ML estimates.

* BaLa4O13Si3 (P63, No. 173): ML-HSE06 estimated E_gap 6.41 eV
* GeSi7O16 (P3121): ML-HSE06 estimated E_gap 7.33 eV